Output of a DFT surrogate for possibly hypothetical materials (not simulated directly).

orthorhombic TiIrGe in Pnma; ML-DFT-r2SCAN; shear modulus G: 80 GPa